# ML estimates for possibly hypothetical materials

When a-Ta₂O₅-WO₃ (molar ratio 77:23) is calculated with ML-r2SCAN+rVV10 (remark: a learned potential made the glass), the formation energy is -2.91 eV/atom.
We ran ML-r2SCAN+rVV10 with HSE06 band edges on cubic ZrRu(110) on a cubic sodium chloride (100) substrate (remark: this method failed a lab check) and found that its electron barrier is 1.48 eV.